# Predictions of a model fitted to DFT (not calculations)

| crystal | space group | theory | result |
|---|---|---|---|
| KNdGa₂Si₂S₉ | P1̄ | ML-r2SCAN+rVV10 and r2SCAN | infrared intensity IIR of the strongest IR-active phonon 793 km/mol |
| FrLiC2O5 | P21 | ML-r2SCAN + SOC | conduction-band spin splitting 0.0 meV |